Properties predicted by machine learning for possibly hypothetical materials (not first-principles results):

compound; functional; interface energy E_int [J/m^2]
PtBi on AlGaN2 (0001); ML-DFT (r2SCAN); 1.5
CaAl2 on AlGaN2(000-1); ML-DFT (r2SCAN); 0.3
ScGa on Si (110); ML-DFT (r2SCAN); 0.1
Sc on InAlAs2 (110); ML-DFT (r2SCAN); -2.6
V3Si on GaAs (110); ML-DFT (r2SCAN); 1.0
Pt2Si on GaAs(110); ML-DFT (r2SCAN); 0.8
Ni3B on Ga2AsSb(001); ML-DFT (r2SCAN); 0.9
PdSn on Si (100), with interfacial B; ML-DFT (r2SCAN); 1.0
LaSi on GaAs (100); ML-DFT (r2SCAN); -0.8
Cu2As on AlGaN2 (10-10); ML-DFT (r2SCAN); 1.6
TaRh3 on BAs (001); ML-DFT (r2SCAN); 1.1
Nb3Pb on InAlP2 (001); ML-DFT (r2SCAN); 0.0